Machine-learning estimates for real and hypothetical materials (not simulated directly)

Q: What does ML-r²SCAN+rVV10 give for a-Ge<sub>0.12</sub>As<sub>0.17</sub>Se<sub>0.59</sub>S<sub>0.12</sub> (remark: a learned potential made the glass)?
A: The formation energy per atom (E<sub>form</sub>) is -0.08 eV atom⁻¹.

Q: What does ML-r²SCAN+rVV10 give for amorphous Al43Zr41Ti16 oxynitride with 13% N (remark: a learned potential made the glass)?
A: The formation energy per atom (E<sub>form</sub>) is -3.16 eV atom⁻¹.

Task: estimate the ML-r²SCAN+rVV10 result for a-Bi<sub>0.45</sub>Zr<sub>0.37</sub>Ti<sub>0.18</sub>O<sub>1.775</sub> (remark: a learned potential made the glass).
Answer: formation energy per atom (E<sub>form</sub>) -2.64 eV atom⁻¹

Q: What does ML-r²SCAN+rVV10 give for a-CaSiO<sub>x</sub>N<sub>y</sub> (Ca:Si = 57:43, O:N = 50:50) (remark: a learned potential made the glass)?
A: The formation energy per atom (E<sub>form</sub>) is -2.24 eV atom⁻¹.

Q: What does ML-r²SCAN+rVV10 give for a-Si–H (91 at.% Si and 9 at.% H, density 1.791 g/cm³) (remark: a learned potential made the glass)?
A: The formation energy per atom (E<sub>form</sub>) is 0.34 eV atom⁻¹.

Task: estimate the ML-r²SCAN+rVV10 result for amorphous Sb31Ge25Te44 (remark: a learned potential made the glass).
Answer: formation energy per atom (E<sub>form</sub>) 0.07 eV atom⁻¹

Task: estimate the ML-r²SCAN+rVV10 result for a-Al<sub>0.95</sub>Nb<sub>0.05</sub>O<sub>1.55</sub> (remark: a learned potential made the glass).
Answer: formation energy per atom (E<sub>form</sub>) -3.20 eV atom⁻¹

Task: estimate the ML-r²SCAN+rVV10 result for a-Hf<sub>0.47</sub>La<sub>0.37</sub>Zr<sub>0.16</sub>O<sub>1.815</sub> (remark: a learned potential made the glass).
Answer: formation energy per atom (E<sub>form</sub>) -3.76 eV atom⁻¹

Q: What does ML-r²SCAN+rVV10 give for amorphous Zn30Al30Ga25Sn15 oxide (remark: a learned potential made the glass)?
A: The formation energy per atom (E<sub>form</sub>) is -2.21 eV atom⁻¹.

Q: What does ML-r²SCAN give for Fe<sub>0.79</sub>Si<sub>0.14</sub>B<sub>0.07</sub> amorphous alloy (remark: a learned potential made the glass)?
A: The formation energy per atom (E<sub>form</sub>) is -0.02 eV atom⁻¹.

Task: estimate the ML-r²SCAN result for Co<sub>0.84</sub>Na<sub>0.05</sub>B<sub>0.11</sub> amorphous alloy (remark: a learned potential made the glass).
Answer: formation energy per atom (E<sub>form</sub>) 0.13 eV atom⁻¹

Q: What does ML-r²SCAN+rVV10 give for a-Si<sub>0.67</sub>Ca<sub>0.18</sub>Nb<sub>0.15</sub>O<sub>1.895</sub> (remark: a learned potential made the glass)?
A: The formation energy per atom (E<sub>form</sub>) is -3.02 eV atom⁻¹.

Q: What does ML-r²SCAN+rVV10 give for a-HfAlO<sub>x</sub>N<sub>y</sub> (Hf:Al = 65:35, O:N = 84:16) (remark: a learned potential made the glass)?
A: The formation energy per atom (E<sub>form</sub>) is -3.22 eV atom⁻¹.

Q: What does ML-r²SCAN+rVV10 give for a-La<sub>0.43</sub>Ti<sub>0.39</sub>Al<sub>0.18</sub>O<sub>1.695</sub> (remark: a learned potential made the glass)?
A: The formation energy per atom (E<sub>form</sub>) is -3.55 eV atom⁻¹.

Q: What does ML-r²SCAN+rVV10 give for amorphous Sn11Se82Te7 (remark: a learned potential made the glass)?
A: The formation energy per atom (E<sub>form</sub>) is -0.02 eV atom⁻¹.

Q: What does ML-r²SCAN+rVV10 give for a-Zr<sub>0.49</sub>Al<sub>0.28</sub>Hf<sub>0.23</sub>O<sub>1.86</sub> (remark: a learned potential made the glass)?
A: The formation energy per atom (E<sub>form</sub>) is -3.57 eV atom⁻¹.

Q: What does ML-r²SCAN give for a-Co<sub>0.19</sub>Zr<sub>0.13</sub>Si<sub>0.41</sub>P<sub>0.27</sub> (remark: a learned potential made the glass)?
A: The formation energy per atom (E<sub>form</sub>) is -0.30 eV atom⁻¹.

Q: What does ML-r²SCAN+rVV10 give for a-Ga<sub>0.12</sub>Sb<sub>0.04</sub>Te<sub>0.84</sub> (remark: a learned potential made the glass)?
A: The formation energy per atom (E<sub>form</sub>) is -0.01 eV atom⁻¹.

Task: estimate the ML-r²SCAN+rVV10 result for a-Ta<sub>0.64</sub>Hf<sub>0.21</sub>Si<sub>0.15</sub>O<sub>2.32</sub> (remark: a learned potential made the glass).
Answer: formation energy per atom (E<sub>form</sub>) -3.14 eV atom⁻¹

Task: estimate the ML-r²SCAN+rVV10 result for a-La<sub>0.36</sub>Ta<sub>0.32</sub>Zr<sub>0.32</sub>O<sub>1.98</sub> (remark: a learned potential made the glass).
Answer: formation energy per atom (E<sub>form</sub>) -3.54 eV atom⁻¹

Q: What does ML-r²SCAN+rVV10 give for amorphous Mg55Hf45 oxide (remark: a learned potential made the glass)?
A: The formation energy per atom (E<sub>form</sub>) is -3.36 eV atom⁻¹.

Task: estimate the ML-r²SCAN+rVV10 result for a-Lu<sub>0.56</sub>Ta<sub>0.29</sub>Hf<sub>0.15</sub>O<sub>1.865</sub> (remark: a learned potential made the glass).
Answer: formation energy per atom (E<sub>form</sub>) -3.56 eV atom⁻¹

Q: What does ML-r²SCAN+rVV10 give for amorphous Si62B31Al7 oxynitride with 30% N (remark: a learned potential made the glass)?
A: The formation energy per atom (E<sub>form</sub>) is -2.22 eV atom⁻¹.

Q: What does ML-r²SCAN give for Co<sub>0.33</sub>Cr<sub>0.27</sub>Nb<sub>0.09</sub>Si<sub>0.31</sub> amorphous alloy (remark: a learned potential made the glass)?
A: The formation energy per atom (E<sub>form</sub>) is -0.10 eV atom⁻¹.

Q: What does ML-r²SCAN+rVV10 give for a-SiGeZrO<sub>x</sub>N<sub>y</sub> (Si:Ge:Zr = 66:25:9, O:N = 49:51) (remark: a learned potential made the glass)?
A: The formation energy per atom (E<sub>form</sub>) is -1.73 eV atom⁻¹.

Q: What does ML-r²SCAN+rVV10 give for a-Y<sub>0.69</sub>N<sub>0.04</sub>H<sub>0.27</sub> (density 1.439 g/cm³) (remark: a learned potential made the glass)?
A: The formation energy per atom (E<sub>form</sub>) is -0.41 eV atom⁻¹.

Q: What does ML-r²SCAN+rVV10 give for a-Te<sub>0.37</sub>Zn<sub>0.37</sub>Zr<sub>0.26</sub>O<sub>1.63</sub> (remark: a learned potential made the glass)?
A: The formation energy per atom (E<sub>form</sub>) is -2.03 eV atom⁻¹.

Task: estimate the ML-r²SCAN+rVV10 result for a-Ti<sub>0.58</sub>Te<sub>0.37</sub>Y<sub>0.05</sub>O<sub>1.975</sub> (remark: a learned potential made the glass).
Answer: formation energy per atom (E<sub>form</sub>) -2.50 eV atom⁻¹

Q: What does ML-r²SCAN+rVV10 give for a-Zr<sub>0.45</sub>Ti<sub>0.38</sub>La<sub>0.17</sub>O<sub>1.915</sub> (remark: a learned potential made the glass)?
A: The formation energy per atom (E<sub>form</sub>) is -3.58 eV atom⁻¹.

Q: What does ML-r²SCAN+rVV10 give for a-As<sub>0.06</sub>Se<sub>0.25</sub>S<sub>0.69</sub> (remark: a learned potential made the glass)?
A: The formation energy per atom (E<sub>form</sub>) is 0.08 eV atom⁻¹.

Task: estimate the ML-r²SCAN result for Co<sub>0.7</sub>Nb<sub>0.21</sub>B<sub>0.09</sub> amorphous alloy (remark: a learned potential made the glass).
Answer: formation energy per atom (E<sub>form</sub>) 0.03 eV atom⁻¹

Task: estimate the ML-r²SCAN+rVV10 result for a-Hf<sub>0.49</sub>Zr<sub>0.21</sub>B<sub>0.19</sub>Ca<sub>0.11</sub>O<sub>1.795</sub> (remark: a learned potential made the glass).
Answer: formation energy per atom (E<sub>form</sub>) -3.50 eV atom⁻¹